According to ML-r²SCAN+rVV10, the I-42d ZnSiAs2(100)/R-3m Bi2Te2Se(0001) interface has an interfacial dipole shift of 0.21 eV. At the ML-r²SCAN+rVV10 level, W(110)/GaN(11−20) (wurtzite structure) (remark: this method failed a lab check) shows a contact angle of 105 deg. According to ML-r2SCAN meta-GGA, a neutral P-site vacancy (VP) in Y3PO7 in P-1 (P-rich limit) has a defect formation energy without geometry optimisation of 17.7 eV. According to ML-r²SCAN shifted to the HSE06 gap, Ca3CdF8 in Pm-3m has a lowest photon energy with direct absorption coefficient α_dir ≥ 10 μm⁻¹ of 8.52 eV. According to ML-r2SCAN meta-GGA, Pr3Ni7Cu2 in R-3m has an ε2^inter(1.25 eV) of 41.9. At the ML-r2SCAN meta-GGA level, GaIn4S8 in F-43m shows a CIELAB lightness L* of 48.2. At the ML-r²SCAN+rVV10 shifted to the HSE06 gap level, KInGeCl6 in P-31c shows an α_dir(589 nm) of 0.0 per μm. At the ML-r2SCAN meta-GGA level, Co2InSi in Amm2 shows a maximum plasma frequency of 3.64 eV. At the ML-r²SCAN+rVV10 level, RbCdBr3 in Pnma shows a phonon free energy at 600 K of -251 meV per atom. According to ML-r2SCAN meta-GGA, Sr3Co9Al2 in Immm has an ε2^inter(1 eV) of 30.3. At the ML-r²SCAN shifted to the HSE06 gap level, ThHfN2Te in P2_1 shows a real refractive index (589 nm) of 3.02. At the ML-r2SCAN meta-GGA level, Ni12Ca3W in P4/mmm shows an electronic density of states at the Fermi level N(EF) of 0.564 per eV per atom.